# Surrogate-model predictions for real and hypothetical materials

When Sc6Ir5Pd (Cmmm) is calculated with ML-r2SCAN meta-GGA, the plasma frequency is 4.19 eV. We ran ML-r2SCAN meta-GGA on Ni4C2Se (R-3m) and found that its plasma frequency is 3.95 eV. When Sr2Cu17Ni6Rh2 (R-3m) is calculated with ML-r2SCAN meta-GGA, the plasma frequency is 3.28 eV. We ran ML-r2SCAN meta-GGA on ZnIn4Co3Ni2 (Pm) and found that its plasma frequency is 2.99 eV.